Predictions of a model fitted to DFT for possibly hypothetical materials:

Ni75Ti18Ga7 metallic glass (at.%) was studied in ML-r²SCAN (remark: a learned potential made the glass; the modulus is about 15% above a fully relaxed glass's), where its E-modulus equals 126 GPa.
Within ML-r²SCAN+rVV10, a-La39Si28Sb33 (at.%) (remark: a learned potential made the glass) is found to have an E-modulus of 52.2 GPa.
Within ML-r²SCAN+rVV10, a-Hf0.61Al0.39O1.597N0.139 (remark: a learned potential made the glass) is found to have an E-modulus of 158 GPa.
amorphous Hf40La23Ti24Y13 oxide was studied in ML-r²SCAN+rVV10 (remark: a learned potential made the glass), where its E-modulus equals 116 GPa.
a-(In2O3)0.687(SiO2)0.261(Ga2O3)0.052 was studied in ML-r²SCAN+rVV10 (remark: a learned potential made the glass), where its E-modulus equals 101 GPa.
Within ML-r²SCAN+rVV10, a-(Al2O3)0.55(Bi2O3)0.36(Ta2O5)0.09 (remark: a learned potential made the glass) is found to have an E-modulus of 87 GPa.
Within ML-r²SCAN+rVV10, a-Al0.69Si0.31O1.183N0.315 (remark: a learned potential made the glass) is found to have an E-modulus of 154 GPa.
amorphous Ti26Te74 was studied in ML-r²SCAN+rVV10 (remark: a learned potential made the glass), where its E-modulus equals 26.5 GPa.